Ti7SiO12 [I41/acd] was studied in ML-r²SCAN+U shifted to the HSE06 gap, where its n(589 nm) equals 2.41.